Estimates for ideal, clean interfaces

| Compound | Functional | Remark | Work of separation [J/m²] |
|---|---|---|---|
| Pm-3m LaAlO3(110) on R-3m NaLuS2(10-14) | ML-r²SCAN+rVV10 | - | 1.1 |
| BaS₃(100) (P4̄2₁m) with a CdS(112̄0) (P6₃mc) overlayer | ML-r²SCAN+rVV10 | - | 0.4 |
| P42/mnm MnF2(101) on R-3 CaPtF6(01-12) | ML-r²SCAN+rVV10 | - | 0.8 |
| CuInSe₂(110) (I4̄2d) with a KMgH₃(110) (Pm3̄m) overlayer | ML-r²SCAN+rVV10 | - | 1 |
| CoSn₂(101) (I4/mcm) with a ScB₂(0001) (P6/mmm) overlayer | ML-r²SCAN+rVV10 | - | 2.7 |
| P6/mmm SrAg5(11-21) on Cmcm YSi(001) | ML-r²SCAN+rVV10 | - | 1.8 |
| BaMoO₄(101) (I4₁/a) with a Hf₃Al₃C₅(0001) (P6₃/mmc) overlayer | ML-r²SCAN+rVV10 | this method failed a lab check: work of separation | 1.5 |
| BaNiO₃(101̄0) (P6₃/mmc) with an YMg(110) (Pm3̄m) overlayer | ML-r²SCAN+rVV10 | this method failed a lab check: work of separation | 3.8 |
| Na₂S(111) (Fm3̄m) with an YGa₂(0001) (P6/mmm) overlayer | ML-r²SCAN+rVV10 | this method failed a lab check: work of separation | 0.6 |
| LaAsTe(101) (Pnma) with a SrNb₄O₆(001) (P4/mmm) overlayer | ML-r²SCAN+rVV10 | this method failed a lab check: work of separation | 1.2 |
| RbHoS₂(0001) (R3̄m) with a Ru(101̄0) (P6₃/mmc) overlayer | ML-r²SCAN+rVV10 | this method failed a lab check: work of separation | 0.5 |
| Fm-3m Co2FeAl(100) on Pm-3m TmAu(100) | ML-r²SCAN+rVV10 | - | 3.6 |